compound  space group  theory  remark  result
C8H6N6NiMg  C2/c  ML-r2SCAN+rVV10  -  m_e* 6.4 mₑ
amorphous Si44Cu35Al21 oxynitride with 70% N  -  ML-r²SCAN  a learned potential made the glass  DC dielectric constant 10.4